Predictions of a model fitted to DFT for real and hypothetical materials

When CuBa₂AsO (space group P2₁/m) is calculated with ML-r2SCAN+rVV10, the mean electron mass is 0.7 electron masses.
We ran ML-r2SCAN+rVV10 on ULi₄S₅ (space group C2/c) and found that its mean electron mass is 15 electron masses.
When BaRhSr₂O₆ (space group P2₁/c) is calculated with ML-r2SCAN meta-GGA, the mean electron mass is 4 electron masses.
We ran ML-r2SCAN+U on RbVP2O7 (space group P21/c) and found that its mean electron mass is 12 electron masses.
When Ba3PbSn4O12 (space group Pm) is calculated with ML-r2SCAN meta-GGA, the mean electron mass is 0.3 electron masses.
We ran ML-r2SCAN meta-GGA on Cu₆ZnBa₅Cl₂₀F₄ (space group P1) and found that its mean electron mass is 18 electron masses.
We ran ML-r2SCAN+U on PNb₁₁O₂₀ (space group P-1) and found that its mean electron mass is 5 electron masses.
We ran ML-r2SCAN meta-GGA on Fe₃Li₆Sr₂F₁₆ (space group P4/mmm) and found that its mean electron mass is 6 electron masses.
We ran ML-r2SCAN+rVV10 on Ge13H10O3Se4 (space group P-1) and found that its mean electron mass is 0.7 electron masses.
When PaRbNa₂Te₄ (space group P2/m) is calculated with ML-r2SCAN+rVV10, the mean electron mass is 9 electron masses.
When ScCs₃Sb₂ (space group Ibam) is calculated with ML-r2SCAN+rVV10, the mean electron mass is 0.8 electron masses.
We ran ML-r2SCAN+U on YLi₃Cs₂O₄ (space group Ibam) and found that its mean electron mass is 0.5 electron masses.
We ran ML-r2SCAN meta-GGA on BiGa₂SbF₁₂ (space group Pmmn) and found that its mean electron mass is 1.5 electron masses.
We ran ML-r2SCAN+U+rVV10 on Na4Cd3Ag2Pb3Br18 (space group P-3m1) and found that its mean electron mass is 0.5 electron masses.
When C9H20Br5N (space group I-4) is calculated with ML-r2SCAN+rVV10, the mean electron mass is 1.4 electron masses.
When Y₂Ba₃O₅Cl₂ (space group P-42₁m) is calculated with ML-r2SCAN meta-GGA, the mean electron mass is 0.6 electron masses.
When Zn₆AlY₂Ac₂P₉ (space group P-1) is calculated with ML-r2SCAN meta-GGA, the mean electron mass is 0.5 electron masses.
We ran ML-r2SCAN+rVV10 on Ag₂RbFrI₂Br₄ (space group P-1) and found that its mean electron mass is 0.6 electron masses.
We ran ML-r2SCAN+rVV10 on TiScSbO₆ (space group P2₁/c) and found that its mean electron mass is 1.8 electron masses.
We ran ML-r2SCAN+rVV10 on In₂BeSrNa₂Br₈ (space group P-1) and found that its mean electron mass is 1.0 electron masses.
We ran ML-r2SCAN meta-GGA on BeB₁₂H₁₂ (space group I4/mcm) and found that its mean electron mass is 1.5 electron masses.
When Ba₂CaP₂O₈ (space group C2/m) is calculated with ML-r2SCAN meta-GGA, the mean electron mass is 0.7 electron masses.
When Y3TiMoHO10 (space group P-3m1) is calculated with ML-r2SCAN meta-GGA, the mean electron mass is 3 electron masses.
When In₂Ba₃N₄ (space group Pnna) is calculated with ML-r2SCAN meta-GGA, the mean electron mass is 0.26 electron masses.
We ran ML-r2SCAN meta-GGA on OsHgLa₂O₈ (space group C2/m) and found that its mean electron mass is 1.8 electron masses.
We ran ML-r2SCAN, over all directions on MoScN₃ (space group C2/c) and found that its mean electron mass is 1.5 electron masses.
We ran ML-r2SCAN+rVV10 on TlTiHfLiS₅ (space group C2/m) and found that its mean electron mass is 0.8 electron masses.
When InScHSe₇ (space group Pmn2₁) is calculated with ML-r2SCAN+rVV10, without spin-orbit coupling, over all directions, the mean electron mass is 1.2 electron masses.
We ran ML-r2SCAN meta-GGA on Mo₈SnCa₇O₃₂ (space group I-4) and found that its mean electron mass is 5 electron masses.
When Mo₇Ni₂V₄P₉O₅₁ (space group P2₁) is calculated with ML-r2SCAN meta-GGA, the mean electron mass is 14 electron masses.
When Sr2SiSe2S2 (space group Ama2) is calculated with ML-r2SCAN+rVV10, without spin-orbit coupling, over all directions, the mean electron mass is 0.6 electron masses.
When La₂O₆Se (space group I-42m) is calculated with ML-r2SCAN meta-GGA, the mean electron mass is 0.8 electron masses.